formula, space group, method, static dielectric constant κ
RbVOF3, Pbam, ML-r2SCAN+U and HSE06, 6.36
ZnAu2SiO4, Pc, ML-DFT-r2SCAN, 8.1
dipotassium monoxide, Fm-3m, ML-DFT-r2SCAN, 8.0
Ba2FeO3, Immm, ML-r2SCAN+U and HSE06, 18.7
SrFeAsF, P4/nmm, ML-r2SCAN and PBEsol+U, 21.1
KSmCdTe3, Cmcm, ML-r2SCAN and r2SCAN+rVV10, 13.1
GdPmO3, Pnma, "ML-r2SCAN+U, with HSE06's ε∞", 32.1
nitrate of potash, R3c, ML-DFT-r2SCAN, 4.67
Li2BeSiO4, Pc, ML-DFT-r2SCAN, 6.00
TiV2S7, P-1, ML-r2SCAN+U, 28.6
PrMn3CuW3O15, P-4m2, ML-r2SCAN+U and HSE06, 26.3
CaOBr2, Cm, ML-DFT-r2SCAN, 9.0
Zr2O3F2, P-1, ML-r2SCAN and r2SCAN+rVV10, 15.6
plutonium(IV) selenite, P2_1/c, ML-r2SCAN+U and HSE06, 11.2
Ba4OI6, P63mc, ML-r2SCAN and r2SCAN+rVV10, 8.4
Fr2K4Fe2O5, C2/m, ML-r2SCAN+U and HSE06, 10.8
EuIn3(LaO3)4, C2, ML-r2SCAN and HSE06, 21.8
Li2NiZr2F14, C2/m, ML-r2SCAN and HSE06, 8.0
Sc2TiSnO6, P-1, ML-DFT-r2SCAN, 34.0
Dy2(MoO4)3, Pbcn, ML-DFT-HSE06, 6.9
Mg3BeSi4As8, P31m, ML-HSEsol, 10.6
SrAg2GeS4, I222, ML-DFT-r2SCAN, 12.8
diniobium pentoxide, C2/m, ML-r2SCAN and r2SCAN+rVV10, 22.6
BaCaMgTi2O7, P2_1, ML-DFT-r2SCAN, 55.5
Ba2SrSb2, P-3m1, ML-r2SCAN and r2SCAN+rVV10, 19.0
Sr2BeWO6, P21/c, ML-DFT-r2SCAN, 25.7
PrLuSe3, Cmcm, ML-r2SCAN and r2SCAN+rVV10, 18.0
Hg2VO3, I-4, ML-r2SCANh, 13.4
Ti2Fe3Sb2, R3m, ML-r2SCAN+rVV10, 51.6
ScMnO(PO4), Cc, ML-r2SCAN+U and HSE06, 11.3
Zn2ScV3O8, R-3, ML-r2SCAN+U and HSE06, 12.6
Cd2O(SO4), C2/m, ML-DFT-r2SCAN, 9.5